At the ML-r2SCAN+rVV10 with HSE06 band edges level, a phosphorus atom occupying a chromium lattice site in rhombohedral Cr₃SeI₄Cl₃ (R3m) (remark: further charges may be stable) shows a (0/+) level relative to the valence band maximum of 0.51 eV. At the ML-r2SCAN with HSE06 band edges level, an oxygen interstitial in rhombohedral Ni₃(PO₄)₂ (R3̄m) (remark: further charges may be stable) shows a (0/+) level relative to the valence band maximum of 1.11 eV. At the ML-r2SCAN+rVV10 with HSE06 band edges level, a fluorine atom occupying a selenium lattice site in monoclinic Mg₃Te₂Se (Cc) (remark: further charges may be stable) shows a (0/+) level relative to the valence band maximum of 2.36 eV. At the ML-DFT-HSE06 level, an iodine atom occupying a selenium lattice site in orthorhombic Ba₂ZrSe₂S₂ (Pbam) (remark: further charges may be stable) shows a (0/+) level relative to the valence band maximum of 1.60 eV. At the ML-r2SCAN with HSE06 band edges level, a molybdenum atom occupying an arsenic lattice site in monoclinic AuGeAs (C2) (remark: further charges may be stable) shows a (0/+) level relative to the valence band maximum of 0.16 eV. At the ML-r2SCAN with HSE06 band edges level, an oxygen atom occupying an arsenic lattice site in orthorhombic Mg₂Al₆TeAs₆Se (Pmm2) (remark: further charges may be stable) shows a (0/+) level relative to the valence band maximum of 1.32 eV. At the ML-DD-RSH-CAM level, an erbium atom occupying a zinc lattice site in tetragonal SrZnPF (P4/nmm) (remark: further charges may be stable; 4f levels left out) shows a (0/+) level relative to the valence band maximum of 2.01 eV. At the ML-r2SCAN with HSE06 band edges level, a tungsten interstitial in tetragonal TiWO₅ (P4₂/mnm) (remark: further charges may be stable) shows a (0/+) level relative to the valence band maximum of 2.98 eV. According to ML-DFT-HSE06, a rhodium interstitial in rhombohedral Ba₆Rh₅O₁₅ (R32) (remark: further charges may be stable) has a (0/+) level relative to the valence band maximum of 1.19 eV. At the ML-r2SCAN with HSE06 band edges level, the antimony vacancy in tetragonal BeMgSi₂Sb₄ (I4̄) (remark: further charges may be stable) shows a (0/+) level relative to the valence band maximum of 0.17 eV. According to ML-DFT-HSE06, F on Se's site in SiSe2 (Ibam) (remark: further charges may be stable) has a (0/+) level relative to the valence band maximum of 1.16 eV. At the ML-r2SCAN+rVV10 with HSE06 band edges level, a phosphorus atom occupying a hydrogen lattice site in hexagonal LaHSe (P6̄m2) (remark: further charges may be stable) shows a (0/+) level relative to the valence band maximum of 0.88 eV. At the ML-DFT-HSE06 level, antisite mercury on the silver sublattice in tetragonal AgHg₂GaTe₄ (I4̄2m) (remark: further charges may be stable) shows a (0/+) level relative to the valence band maximum of 0.60 eV. According to ML-DFT-HSE06, antisite sulfur on the erbium sublattice in orthorhombic ErScSeS₂ (Pnma) (remark: further charges may be stable; 4f levels left out) has a (0/+) level relative to the valence band maximum of 0.69 eV. At the ML-DFT-HSE06 level, a tin atom occupying an indium lattice site in triclinic ordered In₀.₂₅Ga₁.₇₅O₃ (P1̄) (remark: further charges may be stable) shows a (0/+) level relative to the valence band maximum of 3.94 eV. According to ML-DFT-HSE06, Cl on S's site in GeSeS (P21/c) (remark: further charges may be stable) has a (0/+) level relative to the valence band maximum of 1.60 eV. At the ML-r2SCAN with HSE06 band edges level, a chromium interstitial in monoclinic RbScCr₂O₈ (C2/m) (remark: further charges may be stable) shows a (0/+) level relative to the valence band maximum of 3.19 eV. At the ML-DFT-HSE06 level, an iron atom occupying a magnesium lattice site in rhombohedral ordered Mg₀.₅Zn₀.₅Se (R3m) (remark: further charges may be stable) shows a (0/+) level relative to the valence band maximum of 0.73 eV. According to ML-r2SCAN with HSE06 band edges, a fluorine atom occupying an oxygen lattice site in rhombohedral Nd₆IrO₁₂ (R3̄) (remark: further charges may be stable; 4f levels left out) has a (0/+) level relative to the valence band maximum of 1.68 eV. According to ML-r2SCAN with HSE06 band edges, an aluminum atom occupying a sodium lattice site in monoclinic RbNaCrO₄ (Cc) (remark: further charges may be stable) has a (0/+) level relative to the valence band maximum of 3.69 eV. At the ML-DD-RSH-CAM level, an indium atom occupying a zinc lattice site in rhombohedral ZnPtF₆ (R3̄) (remark: further charges may be stable) shows a (0/+) level relative to the valence band maximum of 4.83 eV. According to ML-DFT-HSE06, antisite barium on the calcium sublattice in triclinic BaCa₂Ge₃O₉ (P1̄) (remark: further charges may be stable) has a (0/+) level relative to the valence band maximum of 0.92 eV. According to ML-r2SCAN+rVV10 with HSE06 band edges, Te on Hg's site in HgCa3Te4 (I-42m) (remark: further charges may be stable) has a (0/+) level relative to the valence band maximum of 0.62 eV. According to ML-DD-RSH-CAM, a tungsten atom occupying a tantalum lattice site in orthorhombic AcTaO₄ (Pnma) (remark: further charges may be stable) has a (0/+) level relative to the valence band maximum of 4.25 eV.